Machine-learning estimates, not calculations

We ran estimated r2SCAN on vanadium migration by the interstitial mechanism in ZrO2 (P21/c) (monoclinic, charge +5) and found that its migration barrier is 2.01 eV.